Calculated results with some random noise added

With approximate HSE06, we obtain for Sr on the Hf site in Hf0.5Zr0.5O2 in hafnia's polar orthorhombic form, with Hf and Zr in alternate (001) planes (remark: the host may rearrange around Sr_Hf(+2); the host may rearrange around Sr_Hf(+1)) a ε(+2/+1) above the valence band maximum of 0.64 eV.
Calculations on the N_O substitutional defect as a nearest neighbour of F at a site normally held by O in cubic Sc2O3 with approximate HSE06 yield a transition level above valence band (0/-1) of 5.64 eV.
With approximate HSE06, we obtain for barium substituting for zirconium in monoclinic ZrO2 (space group P21/c) (remark: the host may rearrange around Ba_Zr(0)) a transition level for 0/-2 relative to the VBM of 1.15 eV.
With approximate HSE06, we obtain for the N-on-O substitution in the first coordination shell of one F atom in an interstitial position in bixbyite In2O3 (space group Ia-3) (remark: N_O–F_i(+1) can rearrange into a lower defect; the host may rearrange around N_O–F_i(+1); N_O–F_i(0) can rearrange into a lower defect; the host may rearrange around N_O–F_i(0); N_O–F_i can rearrange into a lower defect) a +1/0 level, VBM-referenced of 2.3 eV.
Calculations on a nearest-neighbor pair of a S vacancy and Re replacing a Mo atom in 2H-MoS2 with approximate HSE06 yield a ε(0/-1) referenced to the valence band edge of 0.41 eV.
Calculations on Sc at a Ga site beside Li substituting for Ga in wurtzite GaN (space group P63mc) with approximate HSE06 yield a ε(-1/-2) above the valence band maximum of 1.06 eV.
Calculations on Hf on Ge's site next to Y on Ge's site in quartz-type GeO2 with approximate HSE06 (remark: the host may rearrange around Hf_Ge–Y_Ge(+1); a lower state of Hf_Ge–Y_Ge(+1) may be missing; the host may rearrange around Hf_Ge–Y_Ge(+2)) yield a +2/+1 level relative to the VBM of 0 eV.
Calculations on a single C atom replacing O paired with Mg substituting for Hf at nearest-neighbour distance in polar orthorhombic HfO2 with approximate HSE06 yield a transition level above valence band (+2/+1) of 3.04 eV.